Surrogate-model predictions

formula; functional; work of interfacial separation [J m-2]
orthorhombic Pd₃Te₂(021)/orthorhombic BiTi₈O₇(010); ML-estimated r2SCAN+rVV10; 1.85